Be8GeSi2As2Se7 (Pmn21, orthorhombic) was studied in ML-r2SCAN, where its shear modulus μ equals 59 GPa.